ML estimates for real and hypothetical materials (not simulated directly):

Calculations on Ca2ZnSn [Fm-3m] with ML-r²SCAN yield a shear modulus of 30.9 GPa.
With ML-r²SCAN, we obtain for a neutral C-site vacancy in Sc2Ta3TiC6 (scandium tantalum titanium carbide) [I41/amd] (C-rich) a formation energy of 0.47 eV.
With ML-r2SCAN+rVV10, we obtain for AgBiCl4 (silver bismuth chloride) [C2/c] an effective mass of holes of 3.9 m_e.
Calculations on Fe replacing Li in LiPrO2 (lithium praseodymium oxide) [P21/c] with ML-HSE06 (remark: further charges may be stable; 4f levels left out) yield a (0/-1) charge transition level above the VBM of 4.45 eV.